Formula & Symmetry & System & Functional & Remark & (+1/0) defect level above the top of the valence band [eV] \\
\hline
Ag2HfS2Se & C2/m & P on S's site & ML-r2SCAN with HSE06 band edges & further charges may be stable & 0.1 \\
MgCd$_7$O$_8$ & P3m1, trigonal & $\mathrm{H_{i}}$ & ML-r2SCAN with HSE06 band edges & further charges may be stable & 1.4 \\
Cd$_3$SeS$_2$ & Fdd2, orthorhombic & $\mathrm{Dy_{Cd}}$ & ML-r2SCAN+rVV10 with HSE06 band edges & further charges may be stable; 4f levels left out & 1.9 \\
Sr$_2$Sc$_2$CrO$_7$ & Fddd, orthorhombic & $\mathrm{Al_{Sc}}$ & ML-DFT (r2SCAN) & further charges may be stable & 0.6 \\
burnt lime & Fm$\bar{3}$m, cubic & $\mathrm{La_{Ca}}$ & ML-r2SCAN with HSE06 band edges & further charges may be stable & 5.3 \\
strontium indium oxide & P6$_3$22, hexagonal & $\mathrm{In_{Sr}}$ & ML-r2SCAN with HSE06 band edges & further charges may be stable & 2.8 \\
AuAsTe & Pca21 & At on Te's site & ML-r2SCAN+rVV10 with HSE06 band edges & further charges may be stable & 0.5 \\
Ag3Sc3ZrSe8 & R-3m & Se on Sc's site & ML-r2SCAN+rVV10 with HSE06 band edges & further charges may be stable & 0.3 \\
trirutile zinc antimonate & - & $\mathrm{H_{i}}$ & ML-hybrid DFT (HSE06) & further charges may be stable & 2.8 \\
In$_2$TeSe$_2$ & I4$_1$md, tetragonal & $\mathrm{Se_{i}}$ & ML-r2SCAN+rVV10 with HSE06 band edges & further charges may be stable & 0.2 \\
indium sesquitelluride & I4$_1$md, tetragonal & $\mathrm{Gd_{In}}$ & ML-r2SCAN+rVV10 with HSE06 band edges & further charges may be stable; 4f levels left out & 0.0 \\
corundum-type diindium trisulfide & - & $\mathrm{Sn_{In}}$ & ML-hybrid DFT (HSE06) & further charges may be stable & 1.4 \\